# Surrogate-model predictions for possibly hypothetical materials

Sr3LaMg4As8Pd4 (Imm2); ML-r2SCAN; R at λ = 633 nm 34.7 %
HgCu<sub>2</sub>Se<sub>3</sub> (No. 11); ML-r2SCAN; minimum unscreened plasma energy over polarizations 1.23 eV
Ti<sub>6</sub>Al<sub>2</sub>Cu<sub>4</sub>NiB<sub>3</sub> (No. 187); ML-r2SCAN; interband part of Im ε(ω) at a photon energy of 1.5 eV 24.6
ZrSn<sub>2</sub>O<sub>6</sub> (No. 58); ML-r2SCAN + SOC; linear spin-splitting coefficient of the conduction band 0.0000 eV Å
CeTaNiSn<sub>2</sub>O<sub>9</sub> (No. 2), calculated at 300 K; ML-r2SCAN+U; phonon frequency at which cumulative κ<sub>lat</sub> reaches 90% of the total 179 cm⁻¹
La<sub>3</sub>CsGa<sub>3</sub> (No. 166); ML-r2SCAN; lowest plasmon frequency 10.7 eV
film of CdTe (110) on cubic CdSe (110); ML-r2SCAN+rVV10; shortest nearest-neighbour distance across the interface 2.69 Å
Sr4OI6 (P63mc); ML-r2SCAN+rVV10 and r2SCAN; longitudinal piezoelectric e constant maximised over direction 0.09 C/m2
CaZn<sub>2</sub>Ga (No. 62); ML-r2SCAN; electronic density of states at the Fermi level N(E<sub>F</sub>) 0.312 per eV per atom
CsMnCr2O8 (P-1); ML-r2SCAN+U shifted to the HSE06 gap; lowest photon energy with direct absorption coefficient α<sub>dir</sub> ≥ 1 μm⁻¹ 2.77 eV
TlYO<sub>2</sub> (No. 166); ML-r2SCAN; atomic volume 17.2 Å³ per atom
Hf (0001) on a Ni<sub>2</sub>Si (100) substrate; ML-r2SCAN+rVV10 (remark: this method failed a lab check); effective work of adhesion min(W<sub>sep</sub>, 2γ_metal) 4.35 J/m2
Pr<sub>7</sub>Y<sub>7</sub>Hf<sub>5</sub>Si<sub>7</sub>Ru<sub>3</sub> (No. 166); ML-r2SCAN; mean acoustic wave velocity 2.69 km s⁻¹
Y<sub>6</sub>Al<sub>3</sub>Ga<sub>2</sub>B<sub>9</sub>O<sub>30</sub> (No. 2); ML-r2SCAN; Fröhlich α (electrons) 2.87
Ag5PdF8 (I-4); ML-r2SCAN shifted to the HSE06 gap; lowest photon energy with direct absorption coefficient α<sub>dir</sub> ≥ 10 μm⁻¹ 1.38 eV
CoZnO2 (P3c1); ML-r2SCAN; tensile modulus 101 GPa